Rough figures, taken from calculations and perturbed at random

Calculations on the Hf-on-Al substitution adjacent to C occupying one O site in α-Al2O3 with approximate HSE06 yield a transition level above valence band (+1/0) of 2.61 eV.
With approximate HSE06, we obtain for a complex of aluminum at a silicon site and a zinc atom occupying a silicon site in diamond cubic Si in Fd-3m a transition level above valence band (0/-1) of -0.3 eV.
Calculations on the V_B-V_N pair in hexagonal BN with approximate HSE06 (remark: the host may rearrange around v_B–v_N(+1)) yield a ε(+1/0) − E_V of 0.75 eV.
Calculations on the nearest-neighbour configuration of substitutional Sn on the Ge site and a vacancy on the Si sublattice in SiGe, ordered as zinc blende (the real alloy is random) with approximate HSE06 yield a E(+1/0) − E_VBM of 0.03 eV.
With approximate HSE06, we obtain for Nb occupying one Ti site next to the V_Sr defect in tetragonal SrTiO3 (remark: sensitive to the host's soft mode; the perfect host can distort, which the reference lacks; the host may rearrange around Nb_Ti–v_Sr(+2); a lower state of Nb_Ti–v_Sr(+2) may be missing) a transition level above valence band (+2/-1) of 1.02 eV.
Calculations on Al substituting for Ga next to substitutional N on the O sublattice in beta-Ga2O3 with approximate HSE06 yield a transition level above valence band (+1/0) of 1.66 eV.
With approximate HSE06, we obtain for F on O's site next to a vacancy of O in hafnon (HfSiO4) a thermodynamic +1/-1 level above the valence band of 6.07 eV.
With approximate HSE06, we obtain for a complex of Al at a C site and substitutional S on the C sublattice in diamond a (0/-1) level measured from the valence band maximum of 4.44 eV.
Calculations on the F_O-N_O complex in orthorhombic Si2N2O with approximate HSE06 (remark: F_O–N_O(-2) has rearranged away from the named sites) yield a ε(0/-2) above the valence band maximum of 4.87 eV.
Calculations on the Ti-on-Mo substitution and a vacancy on the S sublattice on neighbouring sites in molybdenite (MoS2) in P63/mmc with approximate HSE06 yield a ε(-1/-2) above the valence band maximum of 0.09 eV.
With approximate HSE06, we obtain for the 1NN complex of substitutional P on the C site with Ti occupying one Si site in 4H-SiC in P63mc a transition level above valence band (+1/0) of 2.55 eV.
Calculations on a vacancy of O next to interstitial H in HfZrO4 in Pc (an ordered alloy) with approximate HSE06 (remark: the atom fills the vacancy) yield a +3/+1 level relative to the VBM of 2.3 eV.
With approximate HSE06, we obtain for the S-on-P substitution and the P vacancy side by side in zinc-blende GaP (remark: the host may rearrange around S_P–v_P(0); S_P–v_P(-1) can rearrange into a lower defect; the host may rearrange around S_P–v_P(-1); S_P–v_P can rearrange into a lower defect) a thermodynamic 0/-1 level above the valence band of 1.51 eV.
Calculations on S occupying one O site immediately neighbouring a vacancy left by a missing O atom in wurtzite ZnO in P63mc with approximate HSE06 yield a thermodynamic +2/0 level above the valence band of 1.91 eV.
With approximate HSE06, we obtain for Sc on Zr's site next to Ta on Zr's site in monoclinic ZrO2 a ε(+2/+1) above the valence band maximum of -0.32 eV.
Calculations on Sr on the La site in hexagonal La2O3 in P-3m1 with approximate HSE06 yield a thermodynamic charge transition level (0/-1) from the valence band of 0.95 eV.
Calculations on interstitial H next to interstitial N in monoclinic HfO2 in P21/c with approximate HSE06 (remark: H_i–N_i can rearrange into a lower defect) yield a thermodynamic charge transition level (+3/+2) from the valence band of 1.77 eV.
Calculations on a Li atom at an interstitial site beside C in place of one Si atom in α-quartz SiO2 with approximate HSE06 (remark: C_Si–Li_i can rearrange into a lower defect) yield a ε(+1/0) above the valence band maximum of 5.73 eV.
Calculations on a beryllium vacancy next to a vacant oxygen site in wurtzite BeO with approximate HSE06 yield a transition level above valence band (-1/-2) of 6.01 eV.
Calculations on Sn in place of one Ga atom paired with the Ga vacancy in wurtzite GaN with approximate HSE06 yield a transition level above valence band (+1/0) of 1.19 eV.
With approximate HSE06, we obtain for a complex of carbon replacing an oxygen atom and a hafnium atom occupying an indium site in bixbyite In2O3 (remark: at or just beyond a band edge in HSE06) a transition level above valence band (0/-1) of 2.57 eV.
With approximate HSE06, we obtain for Ti on Al's site next to Y on Al's site in wurtzite AlN a transition level above valence band (0/-1) of 4.42 eV.
Calculations on a B_Mg substitution next to a Ti atom occupying a Mg site in rock-salt MgO with approximate HSE06 (remark: B_Mg–Ti_Mg can rearrange into a lower defect) yield a thermodynamic 0/-1 level above the valence band of 6.18 eV.
With approximate HSE06, we obtain for the Hf_Si-Mg_Si complex in β-Si3N4 a transition level above valence band (-1/-2) of 1.43 eV.